A fitted model's guesses for real and hypothetical materials (not calculations).

| crystal | space group | functional | electron effective mass [electron masses] |
|---|---|---|---|
| IN3Na2 | P4/mbm | ML-r2SCAN | 0.69 |
| CuH13IO2Se20 | P-1 | ML-r2SCAN+rVV10 | 8.1 |
| RbCdF2Cl | Cmcm | ML-r2SCAN+rVV10 | 0.51 |
| Ag3In2V3O12 | Pmma | ML-r2SCAN+U | 3.1 |
| tin magnesium tungsten oxide (SnMg2WO6) | P1 | ML-r2SCAN | 2.49 |
| LiTiBiO4 | P-1 | ML-r2SCAN | 1.57 |
| NiLa(PO4)2 | P21/m | ML-r2SCAN+U | 4.3 |
| Cs6Pb3SnTe | P63mc | ML-r2SCAN+rVV10 | 0.63 |
| La2Lu3Na3O9 | R-3 | ML-r2SCAN | 0.55 |
| ordered MnHgBr1.5Cl1.5 | R3c | ML-r2SCAN+rVV10 | 0.95 |
| FrNiSbO4 | R-3 | ML-r2SCAN+U | 0.40 |
| FFeHO | P21/c | ML-r2SCAN+U+rVV10 | 0.66 |
| RbYAsS2O10 | P212121 | ML-r2SCAN | 11.7 |
| CaFeLaO14Ti6 | P-1 | ML-r2SCAN+U | 6.4 |
| potassium rubidium aluminum fluoride (KRb2Al2F9) | P-1 | ML-r2SCAN | 0.54 |
| SrCu2O3 | P-1 | ML-r2SCAN+U | 5.0 |